Surrogate-model predictions for materials that may not exist (not simulated directly):

Compound  Symmetry  Theory  Highest plasma frequency [eV]
PtAl2O  R-3m  ML-r2SCAN  6.6
La6IrSe5  C2/m  ML-r²SCAN+rVV10  1.9
Ta2V3Ga  R-3m  ML-r2SCAN  4.0
SrPdCuNi2  I-4m2  ML-r2SCAN  3.5
Ta6Mn7  R-3m  ML-r2SCAN  1.9
SnPt3Al2  Cmc21  ML-r2SCAN  4.9
Nb2Cu10Rh3Au9  P4mm  ML-r2SCAN  4.4
SiHf3Ni2  Pmc21  ML-r2SCAN  3.3